All results below come from a machine-learned surrogate that estimates what the named method would give; none is a calculation or measurement. Some random noise has been added.

For the nearest-neighbour pair of an extra Zn atom between lattice sites and substitutional F in Si (Fd-3m), the ML-predicted HSE06 complex binding energy (sum of the two neutral formation energies minus that of the neutral pair) is about 3.43 eV.
What does ML-predicted r2SCAN+rVV10 give for the relaxed work of separation of Pt3Sn(111) on litharge-type PbO(001) with N at a coverage of 0.21 ML where the two meet (remark: this method failed a lab check: a work of adhesion's change between two substrates)? 0.7 J/m2.
What does ML-predicted HSE06 give for the binding energy of the nearest-neighbour configuration of a vacancy on the Si sublattice and Te at a site normally held by C in SiC (P63mc) (remark: all defects neutral)? 7.5 eV.
With the ML-predicted r2SCAN functional, the interface segregation energy for an extra Co atom between lattice sites where BaGe meets Si(001) (remark: an idealized interface) works out to about -1.2 eV.
The binding energy (cost of moving the two defects far apart, all species neutral) for one Sb atom in place of a host N atom in the first coordination shell of substitutional C on the N site in β-Si3N4, according to ML-predicted HSE06, is 1.8 eV.
Going by ML-predicted r2SCAN, the dopant segregation energy (positive if the dopant prefers the semiconductor interior to every interface site) for the amorphous Y2O3/SiGe(001) interface with substitutional As (remark: an idealized interface; a learned potential made the glass) should be -1.34 eV.
The ML-predicted r2SCAN segregation energy per atom (most stable interface position minus a position inside the semiconductor) for Be at a site normally held by Si sitting between the VPt film and the SiGe(110) surface (remark: an idealized interface) is -0.88 eV.
The predicted pair dissociation energy (energy needed to split the neutral pair into isolated neutral defects) for silicon with Cu occupying one Si site sitting right next to S at an interstitial site, using ML-predicted HSE06, is 1.3 eV.
In the ML-predicted HSE06 description of Mg at a site normally held by Ce and C on the O sublattice side by side in CeO2 (Fm-3m), the pair binding strength (energy by which the neutral pair lies below its separate neutral constituents) is 3.57 eV.
